Compound  Space group  Method  Resistivity times mean free path along worst axis [×10⁻¹⁶ Ω m²]
MnPdB2  Pmn21, No. 31  ML-r²SCAN  27.0
La6HfZn5  Immm, No. 71  ML-r²SCAN  28.9
Fe3C2  R-3m  ML-r²SCAN  26.3
YIrSn4Ga  P4/mmm, No. 123  ML-r²SCAN  25.8
LaYGe2  Pnma, No. 62  ML-r²SCAN  59
TaTi2Be3NbCoMo2  Pm, No. 6  ML-r²SCAN  20.5
Mg2IrIn  P4/mmm, No. 123  ML-r²SCAN  13.3
YMg2Pd9  R-3m, No. 166  ML-r²SCAN  18.0
BaCo4Ge6  I-42m, No. 121  ML-r²SCAN  61
LuRuGe2  Pnma  ML-r²SCAN  42.3
Mn2GaRuBa4  P1, No. 1  ML-r²SCAN  111
Zr9Al7Zn30Ag8  I-4m2, No. 119  ML-r²SCAN  61
NiCu2Sr4  Cm, No. 8  ML-r²SCAN  44.3
BaNi3Sn5Ir3  I-42m, No. 121  ML-r²SCAN  39.5
La4Cu3Ge  I4/mmm, No. 139  ML-r²SCAN  22.7
La6RhPt3  P21/c, No. 14  ML-r²SCAN  41.2